Calculated results with some random noise added

Formula & Space group & Case & Method & Remark & Result \\
\hline
monoclinic HfO2 & P21/c & Ti occupying one Hf site in the first coordination shell of the O vacancy & approximate HSE06 & - & depth of the +1/0 level below the CBM 1.36 eV \\
4H-SiC & P63mc & N_i-O_i pair & approximate HSE06 & N_i–O_i can rearrange into a lower defect; the host may rearrange around N_i–O_i(+1) & transition level for +1/-1 relative to the VBM 1.82 eV \\
monoclinic ZrO2 & - & Ni_i(0) & approximate HSE06 & - & migration barrier (within the (1 0 0) plane) 2.08 eV \\